Estimates, from a fitted model

ML-estimated c-axis lattice constant [Å]
rhombohedral LiZn₀.₂₅Al₀.₂₅Mn₀.₄₆Mg₀.₀₄O₂ (#166), 15.29
rhombohedral Lu₂Co₃S₂ (#166), 13.47
NdSiAu3 (P4mm), 5.97
OGaAu (P-62m), 8.16
hexagonal IrInSc (#193), 4.444
tetragonal Fe₁.₃₂Rb₃.₆₈Ba₂Ca₃O₁₁ (#123), 11.99
Na0.98Fe0.03Co0.97O2 (R-3m), 17.87
hexagonal GdSePt (#194), 8.01